Surrogate-model predictions

At the ML-predicted r2SCAN+rVV10 level, ThGe(100) with a NbGe2(0001) overlayer shows an interfacial work of separation of 2.61 J/m2.